# A fitted model's guesses

Formula  Theory  Remark  Work of separation [J/m²]
Pm-3m PrCd(100) on F-43m BeTe(110), fit 2  ML-r2SCAN+rVV10  this method failed a lab check  1.3